Machine-learning estimates, not calculations

ML-r2SCAN+rVV10 run on cubic HoTl (110)/CsCl-type HoHg (111) finished: ideal work of separation (W_sep) = 2.01 J m-2
ML-r2SCAN+rVV10 run on CuAu (101)/Ta2C (01−12) interface (remark: this method has passed no lab check, and failed one on pairs that react) finished: separation work = 3.34 J m-2
ML-r2SCAN+rVV10 run on Pm-3m ErMg(100) on P63/mcm Nb5N6(0001) finished: ideal work of separation (W_sep) = 3.29 J m-2
ML-r2SCAN+rVV10 run on Fm-3m Cu(100) on I4/mcm Nb5Ge3(211) finished: ideal work of separation (W_sep) = 3.27 J m-2
ML-r2SCAN+rVV10 run on rhombohedral SrSn2As2 (0001)/hexagonal Ti2GaC (0001) finished: ideal work of separation (W_sep) = 2.03 J m-2
ML-r2SCAN+rVV10 run on I4/mmm MoSi2(001) on P63/mmc Hf3Al3C5(0001) finished: ideal work of separation (W_sep) = 2.94 J m-2
ML-r2SCAN+rVV10 run on anti-ThCr2Si2-type Gd2BiO2 (103)/CaCu5-type ThIr5 (10-10) finished: ideal work of separation (W_sep) = 2.34 J m-2
ML-r2SCAN+rVV10 run on fcc Co (110)/tetragonal WSi2 (001) finished: ideal work of separation (W_sep) = 4.1 J m-2